Surrogate-model predictions

At the estimated HSE06 level, a Ca–Li defect pair (Ca$_{Al}$–Li$_{Al}$) in α-aluminum oxide shows a binding energy of the complex for Ca$_{Al}^{0}$ + Li$_{Al}^{+}$ → (Ca$_{Al}$–Li$_{Al}$)$^{+}$ (energy released on pairing) of 1.4 eV.
At the estimated HSE06 level, a Cu–Li defect pair (Cu$_{i}$–Li$_{i}$) in monoclinic hafnia (remark: shallow levels aren't counted) shows a trap level E$_t$ − E$_v$ (3+/2+) of 2.11 eV.
According to ML-HSE06, O on N's site next to interstitial F in h-BN in P63/mmc has a binding energy of the complex for O$_{N}^{+}$ + F$_{i}^{-}$ → (O$_{N}$–F$_{i}$)$^{0}$ (energy released on pairing) of 2.54 eV.
According to ML-HSE06, a Ca–Li defect pair (Ca$_{In}$–Li$_{Zn}$) in IGZO in P2/m (modeled as an ordered alloy) has a binding energy of the complex for Ca$_{In}^{-}$ + Li$_{Zn}^{0}$ → (Ca$_{In}$–Li$_{Zn}$)$^{-}$ (energy released on pairing) of 0.16 eV.
At the surrogate HSE06 level, a Re–Li defect pair (Re$_{Ga}$–Li$_{i}$) in wurtzite gallium(III) nitride (remark: shallow levels aren't counted) shows a trap level E$_t$ − E$_v$ (2+/+) of 1.96 eV.
According to ML-HSE06, a Ca–Mo defect pair (Ca$_{Ge}$–Mo$_{Ge}$) in quartz-type germania has a binding energy of the complex for Ca$_{Ge}^{0}$ + Mo$_{Ge}^{2+}$ → (Ca$_{Ge}$–Mo$_{Ge}$)$^{2+}$ (energy released on pairing) of 1.12 eV.
According to surrogate HSE06, a Ge–Se defect pair (Ge$_{Zr}$–Se$_{O}$) in zircon (ZrSiO$_4$) (remark: shallow levels aren't counted) has a trap depth E$_c$ − E$_t$ (0/2-) of 1.68 eV.
At the ML-HSE06 level, As on N's site next to N on O's site in Si2N2O in Cmc21 shows a binding energy of the complex for As$_{N}^{0}$ + N$_{O}^{-}$ → (As$_{N}$–N$_{O}$)$^{-}$ (energy released on pairing) of 0.03 eV.
According to ML-predicted HSE06, C on Ga's site next to interstitial Na in CuAu-I ordered InGaAs2 in P-4m2 (an ordered alloy) has a binding energy of the complex for C$_{Ga}^{+}$ + Na$_{i}^{+}$ + 2 e⁻ → (C$_{Ga}$–Na$_{i}$)$^{0}$ (energy released on pairing) of 0.04 eV.
According to ML-predicted HSE06, an Y–Be defect pair (Y$_{Cd}$–Be$_{i}$) in zinc blende cadmium telluride has a binding energy of the complex for Y$_{Cd}^{+}$ + Be$_{i}^{0}$ → (Y$_{Cd}$–Be$_{i}$)$^{+}$ (energy released on pairing) of 0.23 eV.
According to ML-estimated HSE06, a Ca–Ge defect pair (Ca$_{In}$–Ge$_{In}$) in bixbyite indium(III) oxide in Ia$\bar{3}$ has a binding energy of the complex for Ca$_{In}^{0}$ + Ge$_{In}^{+}$ → (Ca$_{In}$–Ge$_{In}$)$^{+}$ (energy released on pairing) of 0.4 eV.
According to ML-r²SCAN, Ar diffusing interstitially in ordered ferroelectric Hf$_{0.5}$Zr$_{0.5}$O$_2$ in Pc (q=0) has a migration barrier of 1.48 eV.
At the ML-predicted r²SCAN level, Se diffusing interstitially in zinc blende aluminum arsenide in F$\bar{4}$3m (q=0) shows a migration barrier of 1.18 eV.
According to surrogate HSE06, Si diffusing interstitially in rhombohedral LAO in R$\bar{3}$c (q=+2) has a migration barrier of 1.84 eV.
According to ML-HSE06, a Fe–Fe defect pair (Fe$_{Al}$–Fe$_{Al}$) in wurtzite aluminum nitride has a binding energy of the complex for Fe$_{Al}^{-}$ + Fe$_{Al}^{0}$ → (Fe$_{Al}$–Fe$_{Al}$)$^{-}$ (energy released on pairing) of 0.28 eV.
At the surrogate HSE06 level, a Sc–N defect pair (Sc$_{C}$–N$_{i}$) in carbon in Fd$\bar{3}$m shows a binding energy of the complex for Fermi level at the conduction band minimum (energy released on pairing) of 0.24 eV.
According to ML-predicted HSE06, an Al–F defect pair (Al$_{In}$–F$_{i}$) in zinc blende indium(III) phosphide has a binding energy of the complex for Al$_{In}^{0}$ + F$_{i}^{+}$ → (Al$_{In}$–F$_{i}$)$^{+}$ (energy released on pairing) of 0.34 eV.
According to ML-estimated HSE06, a Na–Re defect pair (Na$_{La}$–Re$_{La}$) in hexagonal lanthana (remark: shallow levels aren't counted) has a trap depth E$_c$ − E$_t$ (-/2-) of 1.25 eV.
At the ML-HSE06 level, a Li–Sr defect pair (Li$_{Ga}$–Sr$_{Ga}$) in beta-gallium(III) oxide (remark: shallow levels aren't counted) shows a trap level E$_t$ − E$_v$ (0/-) of 1.6 eV.
According to ML-estimated HSE06, a Hf–N defect pair (Hf$_{Mg}$–N$_{O}$) in periclase (magnesia) (remark: shallow levels aren't counted) has a trap level E$_t$ − E$_v$ (2+/+) of 0.81 eV.
At the ML-HSE06 level, a C–Ta defect pair (C$_{As}$–Ta$_{Ga}$) in zinc blende gallium(III) arsenide in F$\bar{4}$3m (remark: shallow levels aren't counted) shows a trap level E$_t$ − E$_v$ (0/-) of 1.24 eV.
At the ML-predicted HSE06 level, an As–N defect pair (As$_{Be}$–N$_{i}$) in wurtzite beryllia shows a binding energy of the complex for As$_{Be}^{3+}$ + N$_{i}^{2+}$ → (As$_{Be}$–N$_{i}$)$^{5+}$ (energy released on pairing) of -3.83 eV.
At the ML-r²SCAN level, diffusion of Si-site Mn via Si vacancies in 4H-silicon carbide in P6$_3$mc (q=-1) shows a migration barrier of 4.21 eV.
According to ML-predicted HSE06, a Pd–O defect pair (Pd$_{Si}$–O$_{i}$) in diamond cubic silicon in Fd$\bar{3}$m has a binding energy of the complex for Pd$_{Si}^{+}$ + O$_{i}^{0}$ → (Pd$_{Si}$–O$_{i}$)$^{+}$ (energy released on pairing) of 0.36 eV.
At the surrogate HSE06 level, a Zr–vacancy defect pair (Zr$_{Si}$–V$_{Hf}$) in hafnon (hafnium orthosilicate) shows a binding energy of the complex for Zr$_{Si}^{0}$ + V$_{Hf}^{2+}$ → (Zr$_{Si}$–V$_{Hf}$)$^{2+}$ (energy released on pairing) of 1.1 eV.
At the ML-HSE06 level, a Ga–Sc defect pair (Ga$_{Sr}$–Sc$_{Sr}$) in antiferrodistortive STO (remark: shallow levels aren't counted) shows a trap level E$_t$ − E$_v$ (2+/0) of 3.17 eV.
According to ML-HSE06, C on Ti's site next to La on Ti's site in anatase TiO2 in I41/amd has a binding energy of the complex for Fermi level in the middle of the gap (energy released on pairing) of 0.75 eV.
According to surrogate HSE06, a Sn–vacancy defect pair (Sn$_{Zr}$–V$_{Zr}$) in monoclinic zirconium dioxide in P2$_1$/c (remark: shallow levels aren't counted) has a trap level E$_t$ − E$_v$ (0/-) of 1.88 eV.
According to estimated HSE06, a Ga–Zn defect pair (Ga$_{Si}$–Zn$_{Si}$) in zinc blende Si$_{0.5}$Ge$_{0.5}$ (modeled as an ordered alloy) has a binding energy of the complex for Ga$_{Si}^{-}$ + Zn$_{Si}^{2-}$ → (Ga$_{Si}$–Zn$_{Si}$)$^{3-}$ (energy released on pairing) of -0.62 eV.
According to ML-estimated r²SCAN, Cr diffusing interstitially in diamond-cubic germanium in Fd$\bar{3}$m (q=+3) has a migration barrier of 0.96 eV.
According to ML-predicted r²SCAN, Au diffusing interstitially in orthorhombic yttrium trifluoride in Pnma (q=-1) has a migration barrier of 0.92 eV.
According to ML-estimated HSE06, a Te–Li defect pair (Te$_{Sb}$–Li$_{i}$) in zinc blende gallium antimonide has a binding energy of the complex for Te$_{Sb}^{+}$ + Li$_{i}^{+}$ + 2 e⁻ → (Te$_{Sb}$–Li$_{i}$)$^{0}$ (energy released on pairing) of 0.02 eV.